Estimated by a model fitted to DFT

a tetragonal ZrS(001)/hexagonal Ti3AlC2(0001) stack was studied in estimated r2SCAN+rVV10, where its separation work equals 3.01 J m-2.
an orthorhombic CaTi2O4(001)/hexagonal Ni3N(10-11) stack was studied in estimated r2SCAN+rVV10, where its separation work equals 2.27 J m-2.
a hexagonal Hf5Ge3(10-10)/cubic CdTe(110) stack was studied in estimated r2SCAN+rVV10 (remark: this method failed a lab check: work of separation), where its separation work equals 1.84 J m-2.
Within estimated r2SCAN+rVV10, a hexagonal WS2(0001)/rhombohedral Bi2Te2S(0001) stack is found to have a separation work of 0.26 J m-2.
a tetragonal PdHg(111)/orthorhombic Ag3Sn(100) stack was studied in estimated r2SCAN+rVV10, where its separation work equals 2.09 J m-2.
R-3c NdAlO3(10-14) on P21/c TaON(100) was studied in estimated r2SCAN+rVV10, where its separation work equals 2 J m-2.
Within estimated r2SCAN+rVV10, Pm-3m YPt3(100) on P42/mnm IrO2(100) is found to have a separation work of 3.2 J m-2.
a cubic TiPtGe(110)/tetragonal ThOSe(001) stack was studied in estimated r2SCAN+rVV10, where its separation work equals 1.09 J m-2.
a cubic HoRh(110)/cubic InTe(110) stack was studied in estimated r2SCAN+rVV10, where its separation work equals 1.82 J m-2.
Within estimated r2SCAN+rVV10, a cubic Bi2Ru2O7(111)/tetragonal MnPd(110) stack is found to have a separation work of 2.47 J m-2.
Im-3m Mo(100) on P-3m1 BaMg2As2(10-11) was studied in estimated r2SCAN+rVV10 (remark: this method failed a lab check: work of separation), where its separation work equals 1.57 J m-2.
Within estimated r2SCAN+rVV10, a hexagonal Be(0001)/orthorhombic AlGaN2(110) [wurtzite (10-10)] stack (remark: this method failed a lab check: work of separation) is found to have a separation work of 1.97 J m-2.
Within estimated r2SCAN+rVV10, a tetragonal MnIr(101)/hexagonal Ti2AlN(0001) stack is found to have a separation work of 4.93 J m-2.
Within estimated r2SCAN+rVV10, a trigonal Ti3O(0001)/cubic Cu(100) stack is found to have a separation work of 4.3 J m-2.
Au(001) on PtSi(011) (MnP structure) was studied in estimated r2SCAN+rVV10 (remark: this method has passed no lab check, and failed one on pairs that react), where its ideal work of separation (W_sep) equals 2.45 J m-2.
a cubic Co(100)/tetragonal Mo2N(001) stack was studied in estimated r2SCAN+rVV10, where its separation work equals 3.52 J m-2.
Within estimated r2SCAN+rVV10, P63/mmc Cd(0001) on R-3m KYS2(0001) (remark: this method failed a lab check: work of separation) is found to have a separation work of 0.27 J m-2.
Within estimated r2SCAN+rVV10, P4/mmm MnPt(101) on Fm-3m Co(111) is found to have a separation work of 4.05 J m-2.
Within estimated r2SCAN+rVV10, a cubic K(100)/hexagonal Nb5N6(10-10) stack is found to have a separation work of 1.21 J m-2.
a cubic Fe(110)/tetragonal Cr5B3(112) stack was studied in estimated r2SCAN+rVV10, where its separation work equals 5.3 J m-2.
a cubic ScB12(111)/cubic PdCu3(111) stack was studied in estimated r2SCAN+rVV10, where its separation work equals 4.2 J m-2.
a cubic InTe(111)/rhombohedral UO2F2(0001) stack was studied in estimated r2SCAN+rVV10 (remark: this method failed a lab check: work of separation), where its separation work equals 0.59 J m-2.
an orthorhombic Ni3B(010)/cubic VH2(110) stack was studied in estimated r2SCAN+rVV10, where its separation work equals 4.47 J m-2.
a rhombohedral Pt2Te3(0001)/hexagonal FeSn(0001) stack was studied in estimated r2SCAN+rVV10, where its separation work equals 1.13 J m-2.
Within estimated r2SCAN+rVV10, a tetragonal MnPt(101)/cubic LaMg(100) stack is found to have a separation work of 2.65 J m-2.
Within estimated r2SCAN+rVV10, a cubic NdPt2(100)/tetragonal WSi2(001) stack is found to have a separation work of 3.47 J m-2.
a cubic LiTl(111)/cubic YbPd(111) stack was studied in estimated r2SCAN+rVV10, where its separation work equals 2.45 J m-2.
a tetragonal La2BiO2(101)/rhombohedral SmSI(0001) stack was studied in estimated r2SCAN+rVV10 (remark: this method failed a lab check: work of separation), where its separation work equals 0.64 J m-2.
Fd-3m LuIr2(111) on Fd-3m YNi2(111) was studied in estimated r2SCAN+rVV10, where its separation work equals 5.09 J m-2.
Within estimated r2SCAN+rVV10, a hexagonal ThIr5(11-21)/monoclinic Nb2Se(100) stack is found to have a separation work of 3.32 J m-2.
a cubic PtIn2(111)/tetragonal Cr5B3(001) stack was studied in estimated r2SCAN+rVV10, where its separation work equals 3.07 J m-2.
Within estimated r2SCAN+rVV10, a hexagonal Ru(10-10)/cubic PbSe(100) stack (remark: this method failed a lab check: work of separation) is found to have a separation work of 2.21 J m-2.